Estimates, from a fitted model

Columns: ML-estimated Debye temperature [K]; ML-estimated room-temperature thermal conductivity [W/(cm K)]; ML-estimated incompressibility [gigapascals]
Au8Ge: 136, 0.348, 140
CoHgS2: 219, 0.0213, 59
Co0.47Ni1.53P: 403, 0.112, 193
La0.1Ce2.9Rh: 134, 0.0083, 34.9
TlSb2: 133, 0.051, 32.7
Ni2Ir2O7: 416, 0.082, 205
NdSi2Rh2C: 379, 0.137, 168
PtC2: 385, 0.51, 183